Output of a DFT surrogate for materials that may not exist (not calculations)

## Ti2V3P4 in C2/m
ML-r2SCAN, quasi-harmonic to first order results
mean linear thermal expansion at 300 K by r2SCAN: 9.0 10⁻⁶/K

## BaTa3Y6 in Immm
ML-DFT (r2SCAN) results
mean linear thermal expansion at 300 K: 9.9 ppm/K

## Cu₂SnP in R-3m
ML-DFT (r2SCAN) results
mean linear thermal expansion at 300 K: 18.4 ppm/K

## In2HgAs3P in Pmmm
ML-r2SCAN, quasi-harmonic to first order results
mean linear thermal expansion at 300 K by r2SCAN: 9.8 10⁻⁶/K

## Fe2MoAl in Fm-3m
ML-r2SCAN, quasi-harmonic to first order results
mean linear thermal expansion at 300 K by r2SCAN: 9.4 10⁻⁶/K

## MgScGa₃SeS₆ in P3₁
ML-r2SCAN+rVV10, quasi-harmonic to first order results
mean linear thermal expansion at 300 K by r2SCAN: 6.8 10⁻⁶/K

## Mn₄Zn₄PoTe₆Se in P-43m
ML-r2SCAN+rVV10, quasi-harmonic to first order results
mean linear thermal expansion at 300 K by r2SCAN: 6.3 10⁻⁶/K

## Cs₂Ir₅O₁₀ in P2₁/m
ML-r2SCAN, quasi-harmonic to first order results
mean linear thermal expansion at 300 K by r2SCAN: 9.4 10⁻⁶/K

## Hf₆Mg₃GaN₉ in I4/mmm
ML-r2SCAN, quasi-harmonic to first order results
mean linear thermal expansion at 300 K by r2SCAN: 8.3 10⁻⁶/K

## Ti₂TaAlC₂ in P6₃/mmc
ML-r2SCAN, quasi-harmonic to first order results
mean linear thermal expansion at 300 K by r2SCAN: 6.2 10⁻⁶/K

## BaBeSi in P6₃/mmc
ML-r2SCAN, quasi-harmonic to first order results
mean linear thermal expansion at 300 K by r2SCAN: 12.0 10⁻⁶/K

## CaVO₂(OH) in P2₁/c
ML-r2SCAN, quasi-harmonic to first order results
mean linear thermal expansion at 300 K by r2SCAN: 10.3 10⁻⁶/K

## HfTa4C5 in P42/mmc
ML-r2SCAN, quasi-harmonic to first order results
mean linear thermal expansion at 300 K by r2SCAN: 6.2 10⁻⁶/K

## LiPuTe₂ in R-3m
ML-r2SCAN+rVV10, quasi-harmonic to first order results
mean linear thermal expansion at 300 K by r2SCAN: 22.0 10⁻⁶/K

## CaB₂TeO₆ in P-31c
ML-DFT (r2SCAN) results
mean linear thermal expansion at 300 K: 7.4 ppm/K

## MnCuO₂ in P6₃/mmc
ML-DFT (r2SCAN) results
mean linear thermal expansion at 300 K: 5.6 ppm/K

## Gd₈Lu₇VO₂₄ in P-1
ML-DFT (r2SCAN) results
mean linear thermal expansion at 300 K: 8.0 ppm/K

## SrNi₅Ge₃ in R-3m
ML-DFT (r2SCAN) results
mean linear thermal expansion at 300 K: 13.9 ppm/K

## La₃ZrSb₄ in P4/mmm
ML-r2SCAN+rVV10 results
mean linear thermal expansion at 300 K: 9.7 ppm/K

## RaBiO₃ in I4/mmm
ML-r2SCAN, quasi-harmonic to first order results
mean linear thermal expansion at 300 K by r2SCAN: 13.8 10⁻⁶/K

## MgZn2Cd2HgSb6 in P21/c
ML-r2SCAN, quasi-harmonic to first order results
mean linear thermal expansion at 300 K by r2SCAN: 13.0 10⁻⁶/K

## Nd₃PS₃ in R3c
ML-r2SCAN+rVV10 results
mean linear thermal expansion at 300 K: 12.8 ppm/K

## K₅Ga₄P₆Au₅ in P-1
ML-r2SCAN, quasi-harmonic to first order results
mean linear thermal expansion at 300 K by r2SCAN: 17.6 10⁻⁶/K

## copper germanium sulfide (Cu₂GeS₃) in Imm2
ML-r2SCAN, quasi-harmonic to first order results
mean linear thermal expansion at 300 K by r2SCAN: 11.5 10⁻⁶/K